Approximate values from a learned model for real and hypothetical materials

At the ML-r2SCAN+rVV10 level, C12H12AgN3O3S in P-1 shows a hole mass of 8 m_e. According to ML-r2SCAN, orthorhombic barium silver fluoride (BaAgF3) in Cmmm, #65 has a hole mass of 2.9 m_e. According to ML-r2SCAN, Na9Li4Ag3Ru4O20 in P-1 has a hole mass of 12 m_e. At the ML-r2SCAN level, tetragonal scandium niobium molybdenum oxide (ScNb3MoO12) in I-4m2, #119 shows a hole mass of 3 m_e. According to ML-r2SCAN+rVV10, monoclinic C15H13ClO3S in P2_1, #4 has a hole mass of 10 m_e. According to ML-r2SCAN, tetragonal sodium gallium rhodium oxide (Na2GaRhO4) in I-4, #82 has a hole mass of 6 m_e. At the ML-r2SCAN level, rhombohedral hafnium niobium oxide (HfNb3O6) in R-3, #148 shows a hole mass of 2.5 m_e. At the ML-r2SCAN+rVV10 level, orthorhombic InMgAsTe in Pmn2_1, #31 shows a hole mass of 0.6 m_e. According to ML-r2SCAN+rVV10, monoclinic WV2TiSb4O20 in P2, #3 has a hole mass of 4 m_e. At the ML-r2SCAN+U level, monoclinic sodium copper iron bromide (Na2CuFeBr7) in Cc, #9 shows a hole mass of 4 m_e. At the ML-r2SCAN+rVV10 level, monoclinic thallium cerium uranium sulfide (Tl3CeU2S6) in C2/m, #12 shows a hole mass of 10 m_e. According to ML-HSE06 with spin-orbit coupling where it matters, averaged at 300 K, over all directions, C26H18I2N2Pd in P-1 has an average effective mass of holes with the HSE06 hybrid functional of 8 m_e. According to ML-r2SCAN, rhombohedral calcium bismuth tantalum oxide (Ca2BiTaO6) in R-3, #148 has a hole mass of 0.8 m_e. According to ML-r2SCAN+rVV10, C15H7O3Te2 in P21/m has a hole mass of 2.0 m_e. At the ML-r2SCAN level, triclinic calcium magnesium phosphide (CaMg5P4) in P1, #1 shows a hole mass of 0.7 m_e. According to ML-r2SCAN+rVV10, Ba2InAlSe5 in Cmc21 has a hole mass of 1.5 m_e. At the ML-r2SCAN+rVV10 level, orthorhombic MgRb2SiS4 in Fddd, #70 shows a hole mass of 2.3 m_e. At the ML-r2SCAN level, K4U2Zn5P4I2O30 in Cc shows a hole mass of 15 m_e. According to ML-r2SCAN+rVV10, trigonal potassium rubidium lithium iodide (K5Rb6Li4I15) in P-3m1, #164 has a hole mass of 3 m_e. At the ML-r2SCAN level, triclinic magnesium nickel aluminum oxide (Mg2Ni2Al2O9) in P1, #1 shows a hole mass of 7 m_e. At the ML-r2SCAN level, monoclinic yttrium titanium oxide (Y2TiO5) in C2/c, #15 shows a hole mass of 3 m_e. According to ML-r2SCAN, monoclinic yttrium zinc oxide (Y2ZnO4) in C2/m, #12 has a hole mass of 2.4 m_e. According to ML-r2SCAN, tetragonal francium barium tantalum oxide (FrBa2Ta3O10) in P4/mmm, #123 has a hole mass of 2.8 m_e. According to ML-r2SCAN, monoclinic calcium lanthanum carbide (CaLa2C6) in P2_1/c, #14 has a hole mass of 1.1 m_e.